Machine-learning estimates, not calculations

* Si in Fd-3m, As_Si with a neighbouring V_Si, q = -2, diamond-cubic: surrogate r2SCAN kinetic barrier to long-range diffusion 1.18 eV
* Si3N4, N-site C with an adjacent N vacancy in the 0 charge state, β-phase: estimated HSE06 migration barrier 5.08 eV
* SiC in P63mc, Ti migration by the interstitial mechanism, 4H, charge 0: surrogate HSE06 migration barrier 2.5 eV
* ZnTe in F-43m, migration of interstitial Cr, zinc-blende, charge 0: ML-predicted r2SCAN migration enthalpy 0.56 eV